Machine-learning estimates, not calculations

- Fd-3m LiGa(100) on P4/nmm SrHCl(001): ML-predicted r2SCAN+rVV10 (remark: this method failed a lab check: work of separation) separation work 0.27 J/m2
- cubic Au(110)/monoclinic ZrMo2O8(001) interface: ML-predicted r2SCAN+rVV10 (remark: this method failed a lab check: work of separation) separation work 0.56 J/m2
- cubic TiN(100)/cubic BaZrO3(100) interface: ML-predicted r2SCAN+rVV10 (remark: this method failed a lab check: work of separation) separation work 2.45 J/m2
- I4/mcm Nb5Ge3(101) on Pm-3m BaMoO3(111): ML-predicted r2SCAN+rVV10 separation work 3.36 J/m2
- cubic Mo(110)/tetragonal AgLaOS(001) interface: ML-predicted r2SCAN+rVV10 (remark: this method failed a lab check: work of separation) separation work 1.74 J/m2
- Pm-3m FeNi3(111) on F-43m BeS(110): ML-predicted r2SCAN+rVV10 (remark: this method failed a lab check: work of separation) separation work 1.42 J/m2
- I41/amd MoB(001) on Fm-3m Rb2Se(110): ML-predicted r2SCAN+rVV10 (remark: this method failed a lab check: work of separation) separation work 0.8 J/m2
- cubic ScAl3(111)/hexagonal TaS2(0001) interface: ML-predicted r2SCAN+rVV10 separation work 1.78 J/m2
- cubic AlSb(110)/cubic GeTe(110) interface: ML-predicted r2SCAN+rVV10 separation work 0.9 J/m2
- cubic YMg(110)/cubic HfN(100) interface: ML-predicted r2SCAN+rVV10 separation work 2.3 J/m2
- film of CuZn(110) on SnO2-ended BaSnO3(001): ML-predicted r2SCAN+rVV10 (remark: this method failed a lab check: a work of adhesion's change between two substrates) ideal work of separation (W_sep) 1.51 J/m2
- trigonal PtSe2(0001)/hexagonal Ta2GaC(0001) interface: ML-predicted r2SCAN+rVV10 separation work 2.42 J/m2
- orthorhombic Ir2Si(001)/monoclinic Nb6C5(11-1) interface: ML-predicted r2SCAN+rVV10 separation work 4.47 J/m2
- cubic LuPd(100)/rhombohedral GaGeTe(0001) interface: ML-predicted r2SCAN+rVV10 (remark: this method failed a lab check: work of separation) separation work 1.56 J/m2
- tetragonal Mo2B(001)/cubic InTe(100) interface: ML-predicted r2SCAN+rVV10 separation work 2.49 J/m2
- film of NiAl(110) on LaPO4(001): ML-predicted r2SCAN+rVV10 (remark: this method failed a lab check: a work of adhesion's change between two substrates) ideal work of separation (W_sep) 0.75 J/m2
- tetragonal W2B(001)/cubic Fe4N(110) interface: ML-predicted r2SCAN+rVV10 separation work 5.37 J/m2
- cubic TaN(100)/orthorhombic AlGaN2(110) [wurtzite (10-10)] interface: ML-predicted r2SCAN+rVV10 (remark: this method failed a lab check: work of separation) separation work 2.32 J/m2
- orthorhombic BiInO3(100)/monoclinic As2S3(010) interface: ML-predicted r2SCAN+rVV10 separation work 0.59 J/m2
- film of Sr(001) on NiSi(210): ML-predicted r2SCAN+rVV10 (remark: this method has passed no lab check, and failed one on pairs that react) ideal work of separation (W_sep) 2.23 J/m2
- cubic Al(110)/tetragonal GeO2(100) interface: ML-predicted r2SCAN+rVV10 (remark: this method failed a lab check: work of separation) separation work 1.65 J/m2
- Fm-3m Th(100) on Pnma SrY2O4(001): ML-predicted r2SCAN+rVV10 (remark: this method failed a lab check: work of separation) separation work 1.36 J/m2
- orthorhombic Pt2Ge3(100)/tetragonal MoSi2(110) interface: ML-predicted r2SCAN+rVV10 separation work 2.97 J/m2
- P42/mnm V8N(100) on P6/mmm LaGa2(10-12): ML-predicted r2SCAN+rVV10 separation work 3.3 J/m2
- cubic CoAl(110)/cubic Ba2MgWO6(100) interface: ML-predicted r2SCAN+rVV10 (remark: this method failed a lab check: work of separation) separation work 1.35 J/m2
- Zn(0001) on NbN(001) (rock salt structure): ML-predicted r2SCAN+rVV10 (remark: this method has passed no lab check, and failed one on pairs that react) ideal work of separation (W_sep) 1.28 J/m2
- tetragonal Fe2B(101)/rhombohedral GaGeTe(0001) interface: ML-predicted r2SCAN+rVV10 (remark: this method failed a lab check: work of separation) separation work 0.49 J/m2
- hexagonal Ti2AlC(0001)/tetragonal NbGa3(001) interface: ML-predicted r2SCAN+rVV10 separation work 4.36 J/m2
- trigonal Co2AlSi2(0001)/cubic Cs(110) interface: ML-predicted r2SCAN+rVV10 separation work 1.1 J/m2
- trigonal MgBe2N2(0001)/orthorhombic Sr2Ge(100) interface: ML-predicted r2SCAN+rVV10 separation work 0.52 J/m2
- P63/mmc Ti3SiC2(0001) on Pm-3m TbHg(100): ML-predicted r2SCAN+rVV10 separation work 3.41 J/m2
- Pm-3m HoTl(110) on Immm V3B4(001): ML-predicted r2SCAN+rVV10 separation work 3.3 J/m2